Rough figures, taken from calculations and perturbed at random

| crystal | case | functional | binding energy (attraction positive) for Y_Hf(0) + Li_i(+1) → Y_Hf–Li_i(+1) [eV] |
|---|---|---|---|
| monoclinic HfO2 | Y atom occupying a Hf site next to interstitial Li | approximate HSE06 | 0.08 |